Estimates, from a fitted model

# ML-estimated bandgap [eV]; ML-estimated energy of formation [eV atom⁻¹]
Al0.6In0.4As: 1.79 -0.47
copper metastannate (CuSnO3): 2.73 -1.4
HgSe2Sr: 1.62 -1.2
MoH6N2O4: 3.89 -0.9
FeO6Tm3: 2.80 -3.4
Pt0.96Al0.04Sb2 (Pa-3, cubic): 0.19 -0.52
CsAlTe2: 2.76 -1.0
Zn0.3Mg0.7F2: 10.07 -3.5